Machine-learning estimates, not calculations

cubic Cu3VSe4(100)/tetragonal HfO2(001)
functional: estimated r2SCAN+rVV10
work of separation: 0.7 J/m2